Estimated by a model fitted to DFT

compound  functional  work of separation [J/m²]
cubic ScAs(100) deposited on face-centered cubic Al(111)  ML-estimated r2SCAN+rVV10  1.1
tetragonal Ba₄As₂O(110) deposited on trigonal SrMg₂Bi₂(10-11)  ML-estimated r2SCAN+rVV10  0.82
Pmmn Ag3Sn(100) on Pm-3m TiRe(111)  ML-estimated r2SCAN+rVV10  3.24
trigonal Se(10-10) deposited on orthorhombic Cs₂S₃(110)  ML-estimated r2SCAN+rVV10  0.25